These calculated values have been blurred a little, so none is exact

When the Sn-vacancy pair (Sn_Ga–V_Ga) in wurtzite GaN is calculated with approximate HSE06, the E_bind for Sn_Ga[+1] + V_Ga[0] → (Sn_Ga–V_Ga)[+1] (isolated defects minus complex) is -0.06 eV.

When a Zr monovacancy (V_Zr) in monoclinic ZrO₂ is calculated with approximate HSE06 (remark: the host may rearrange around v_Zr(0); the host may rearrange around v_Zr(-1); v_Zr can rearrange into a lower defect), the ε(0/−1) − Ev is 2.19 eV.

When the C-Ta pair (C_O–Ta_Hf) in HfO₂ (space group Pca2₁, No. 29) is calculated with approximate HSE06 (remark: C_O–Ta_Hf(+7) may not be converged; the host may rearrange around C_O(+6); C_O(+6) may not be converged), the E_bind for C_O[+6] + Ta_Hf[+1] → (C_O–Ta_Hf)[+7] (isolated defects minus complex) is -1.19 eV.

We ran approximate r2SCAN on Mnᵢ migration in diamond-cubic Si (q=0, unpaired electrons: 3) (remark: The lowest form's or the saddle's largest moves, in the smaller cell and then in HSE06, add up to over 0.8 Å, so HSE06's value is less sure) and found that its 3D migration barrier is 0.33 eV.

When the Ca-Ca pair (Ca_Al–Ca_Al) in α-Al₂O₃ (space group R3̄c, No. 167) is calculated with approximate HSE06, the E_bind for Ca_Al[−1] + Ca_Al[0] → (Ca_Al–Ca_Al)[−1] (isolated defects minus complex) is 0.08 eV.

When the N-Si pair (N_O–Si_La) in hexagonal La₂O₃ is calculated with approximate HSE06, the E_bind for N_O[−1] + Si_La[−1] → (N_O–Si_La)[−2] (isolated defects minus complex) is 0.27 eV.

When the Ge-Zn pair (Ge_In–Zn_In) in cubic In₂O₃ is calculated with approximate HSE06, the ε(+1/0) − Ev is 0.81 eV.

We ran approximate HSE06 on the Li-S pair (Li_Zn–S_O) in wurtzite ZnO (remark: Li_Zn–S_O(+5) can rearrange into a lower defect; Li_Zn–S_O(+5) may not be converged; a level of Li_Zn(0) may be missing; Li_Zn probably holds its hole too weakly here; the host may rearrange around S_O(+2)) and found that its E_bind for p-type limit, EF = Ev (isolated defects minus complex) is 3.01 eV.

When the Ga-Mg pair (Ga_As–Mg_Ga) in zinc-blende GaAs is calculated with approximate HSE06, the E_bind for Ga_As[+1] + Mg_Ga[−1] + 3 h⁺ → (Ga_As–Mg_Ga)[+3] (isolated defects minus complex) is 0.55 eV.

We ran approximate HSE06 on Cd on Ga's site next to a vacancy of Ga in zinc-blende GaP (space group F-43m) (remark: Cd_Ga–v_Ga can rearrange into a lower defect; v_Ga can rearrange into a lower defect) and found that its E_bind for Cd_Ga[−1] + V_Ga[−1] → (Cd_Ga–V_Ga)[−2] (isolated defects minus complex) is -0.25 eV.

We ran approximate HSE06 on the Y-vacancy pair (Y_Zr–V_O) in ordered Hf₀.₅Zr₀.₅O₂ (space group Pc, No. 7) (long-range-ordered alloy) and found that its Ec − ε(0/−1) is 1.17 eV.

When the N-vacancy pair (N_O–V_O) in cubic Sc₂O₃ is calculated with approximate HSE06, the E_bind for N_O[−1] + V_O[+2] → (N_O–V_O)[+1] (isolated defects minus complex) is 0.94 eV.